# Approximate values from a learned model for known or invented materials (not calculations)

With ML-r2SCAN, we obtain for Lu3Rh9Sn3Ge2 (space group P-62m) a plasma frequency of 2.86 eV. With ML-r²SCANh, we obtain for Al5As2PSeS2 (space group P21) an electronic dielectric constant of 6.06. Calculations on Ti3Au on GaN(000-1) with ML-r2SCAN yield a γ_int of -0.51 J/m2. With ML-r²SCAN+rVV10, we obtain for an Ag(001)/SrMoO4(001) stack (remark: this method failed a lab check) a reversible work per unit area to separate the interface into two free surfaces of 0.52 J/m2. With ML-r²SCAN+rVV10, we obtain for bilayer HgBi2Te4 (remark: this method failed a lab check) an energy per unit area required to separate the layers of 0.327 J/m2. Calculations on amorphous Si61B23Sr16 oxynitride with 5% N with ML-r²SCAN with HSE06's shift (remark: a learned potential made the glass; this method failed a lab check) yield an estimated Tauc gap energy E_T of 6.39 eV. With ML-r2SCAN, we obtain for Rb2SnTe2Se (space group P-1) a static k value of 7.9. With ML-r2SCAN, we obtain for the (001) surface of SrAgTl (space group Pnma) a surface energy of 0.70 J/m2. With ML-r2SCAN, we obtain for LiGaO2 (space group R-3m) (for T = 300 K) a κ_L (isotopically pure) of 10.8 W m-1 K-1. With ML-r²SCAN+rVV10, we obtain for Ag2ZnSiTe2Se2 (space group P-1) a m_h of 0.69 m₀. With ML-r²SCAN, quasi-harmonic to first order, we obtain for SrTa18Fe6B4Mo3 (space group Pm) an average linear CTE at 300 K (r2SCAN) of 6.1 ×10⁻⁶ K⁻¹. With ML-r2SCAN, we obtain for a neutral C vacancy in Y3Ga4Zn4C3 (space group I4/mmm) (C-rich) an E_form of 0.74 eV. Calculations on Y12SnGe4S28 (space group P1) with ML-r2SCAN yield an electron effective mass of 2.46 m₀. Calculations on a (0001) slab of Sr2PtAu (space group R3m) with ML-RPBE yield a RPBE-calculated adsorption energy E_ads for CO of -0.43 eV. Calculations on Ga53C (space group F-43m) with ML-HSE06 yield an estimated energy gap of 0.00 eV. With ML-r²SCAN+rVV10, we obtain for LiAgI2 (space group P4/mmm) a modulus of rigidity (G) of 15.0 GPa. Calculations on Hg0.625Zn0.375Te/Cd0.25Mg0.75Te (substrate: MgSe0.375Te0.625(001)) with ML-HSE06+SOC (remark: this method failed a lab check) yield a band offset VBM(Hg0.625Zn0.375Te) − VBM(Cd0.25Mg0.75Te) of 0.81 eV. With ML-r²SCAN with HSE06 band edges, we obtain for interstitial hydrogen in KInS2 (space group R-3m) (remark: further charges may be stable) a (0/+1) CTL above the VBM of 2.37 eV. With ML-r2SCAN, we obtain for Fe41Cu18Si25B16 glass (at.%) (remark: a learned potential made the glass; the modulus is about 15% above a fully relaxed glass's) a Young's modulus of elasticity of 157 GPa. Calculations on a (100) slab of Ba2Sr6Mo3WO20 (space group P-1) (from the bulk band edges) with ML-r2SCAN yield an ionization energy of 5.91 eV. With ML-HSE06, we obtain for SrSi12C12 (space group P3m1) an E_form of -0.20 eV per atom. Calculations on a palladium substitutional on magnesium in Mg3TeO6 (space group R-3) with ML-HSE06 (remark: further charges may be stable) yield a (−1/0) CTL above the VBM of 4.41 eV. Calculations on Ca2VS4 (space group I4/mmm) with ML-r²SCAN+rVV10 yield an estimated energy gap of 0.00 eV. Calculations on the (011) surface of RbLiTeO3·2H2O (space group P1) (from the bulk band edges) with ML-r2SCAN yield an ionization energy of 5.84 eV. With ML-r²SCAN+rVV10, we obtain for Cs4KNaSb2 (space group P-6m2) a m_h of 2.76 m₀. With ML-r²SCAN+rVV10, we obtain for C8H10BCuO10 (space group P-1) a bulk modulus K of 23.2 GPa. With ML-HSE06, we obtain for Ag2CoSiO4 (space group Pca21) an E_form of -1.46 eV per atom. Calculations on In0.8125Al0.0625Ga0.125P/In0.5Ga0.5As (substrate: GaAs(001)) with ML-HSE06+SOC (remark: this method failed a lab check) yield a band offset CBM(In0.5Ga0.5As) − CBM(In0.8125Al0.0625Ga0.125P) of -0.33 eV. With ML-r²SCAN+rVV10, we obtain for a bilayer of HfGeTe4 (remark: this method failed a lab check) an energy per unit area required to separate the layers of 0.345 J/m2. With ML-r²SCAN+rVV10, we obtain for a (100) slab of AgCd2InSe4 (space group I-4) a surface energy of 0.65 J/m2. Calculations on a (100) slab of Ti4Ir7Ge6 (space group Im-3m) with ML-r2SCAN yield a work function φ of 4.40 eV. Calculations on NbPt6Zn (space group P4/mmm) with ML-r2SCAN yield an E_form of -0.61 eV per atom.